Surrogate-model predictions

We ran ML-r²SCAN+rVV10 on Fm-3m Ir(111) on R32 Ni3S2(10-11) and found that its work of separation per unit area is 2.73 J/m^2.